Compound, Theory, Remark, Predicted Tauc bandgap Eg [eV]
glassy 73Sc₂O₃·27Al₂O₃, ML-r²SCAN with HSE06's shift, a learned potential made the glass; this method failed a lab check, 5.57
glassy La₀.₄₅Hf₀.₄Sc₀.₁₅O₀.₆₈N₀.₆₈, ML-r²SCAN with HSE06's shift, a learned potential made the glass; this method failed a lab check, 3.07